These calculated values have been blurred a little, so none is exact.

Density functional theory with approximate DFT-r2SCAN puts the energy on the N site in the fourth atomic layer of GaN relative to the main interface site for Te incorporated on the N sublattice at the AlN-on-GaN(0001) interface (impurity sheet density 2.85×10¹⁴ cm⁻²) at about -0.02 eV.
The (1−/2−) level relative to the valence band maximum that approximate DFT-r2SCAN assigns to an oxygen divacancy (V$_{\mathrm{O}}$–V$_{\mathrm{O}}$) in quartz-type GeO$_{2}$ (remark: at or just beyond a band edge in HSE06) is about 4.42 eV.
Q: What is the approximate DFT-r2SCAN relative energy of the most stable configuration found at 3.15 Å separation (q = +1, closest pair set to zero) for the scandium–sulfur complex (Sc$_{\mathrm{Si}}$–S$_{\mathrm{C}}$) in 4H-SiC? A: about 0.4 eV.
The approximate DFT-HSE06 result for the valence-band offset (In$_{0.25}$Ga$_{0.75}$As minus GaAs) of the interface between In$_{0.25}$Ga$_{0.75}$As and the GaAs(001) substrate is about -0.1 eV.
In the case of interstitial O in HfZrO4 (Pc, an ordered alloy), the (0/2−) level relative to the valence band maximum from approximate DFT-HSE06 is 2.19 eV.
Approximate DFT-HSE06 puts the conduction-band offset (Ge minus Si$_{0.25}$Ge$_{0.75}$) for the interface of Ge on Si0.25Ge0.75(001) (remark: the alloy is an ordered stand-in) at 0.1 eV.
Applied to the tantalum–silicon complex (Ta$_{\mathrm{Zr}}$–Si$_{\mathrm{Zr}}$) in m-ZrO$_{2}$ (remark: some electrons of Si_Zr–Ta_Zr(-2) may be the host's own; some electrons of Si_Zr(-2) may be the host's own), approximate PBE0 gives the binding energy of the complex (energy cost of separating the pair) for Si$_{\mathrm{Zr}}$′′ + Ta$_{\mathrm{Zr}}^{×}$ → (Si$_{\mathrm{Zr}}$-Ta$_{\mathrm{Zr}}$)′′ as about 0.11 eV.
The approximate DFT-HSE06 ΔE$_{seg}$ (In$_{0.25}$Ga$_{0.75}$N bulk → interface) for manganese sitting on gallium or indium sites where the In$_{0.25}$Ga$_{0.75}$N layer meets the underlying GaN(0001) (impurity sheet density 2.85×10¹⁴ cm⁻²) (remark: a nearly equal site gives another shift) is about 0.0 eV.
For the (0/1−) level relative to the valence band maximum of the titanium–fluorine complex (Ti$_{\mathrm{Hf}}$–F$_{\mathrm{O}}$) in ordered Hf$_{0.5}$Zr$_{0.5}$O$_{2}$ (Pc, ordered arrangement of the alloy atoms), approximate DFT-r2SCAN yields 3.99 eV.
With approximate DFT-HSE06, the metastable (1+/0) level relative to the valence band maximum for the phosphorus–arsenic complex (P$_{\mathrm{C}}$–As$_{\mathrm{C}}$) in cubic diamond (C) (remark: As_C–P_C(0) has rearranged away from the named sites; the host may rearrange around As_C–P_C(0)) is 2.1 eV.
Approximate DFT-r2SCAN migration barrier ΔE$_{m}$ in all three dimensions (upper limit) for Mn$_{\mathrm{i}}$ diffusion in rutile SnO$_{2}$ (3+ charge state, unpaired electrons: 4): about 1.4 eV.
